Machine-learning estimates, not calculations

PdGa (111) (P2_13)/In (101) (I4/mmm) interface | estimated r2SCAN+rVV10 | separation work 2.22 J m⁻²
Pm-3n Nb3Pt(100) on P63/mcm Ti5Si3(10-10) | estimated r2SCAN+rVV10 | separation work 4.48 J m⁻²
DyH2 (111) (Fm-3m)/CaCrO4 (100) (I4_1/amd) interface | estimated r2SCAN+rVV10 (remark: this method failed a lab check: work of separation) | separation work 2.04 J m⁻²
Pb (111)/SnO2 (101) | estimated r2SCAN+rVV10 (remark: this method failed a lab check: a work of adhesion's change between two substrates) | ideal work of separation (W_sep) 1.01 J m⁻²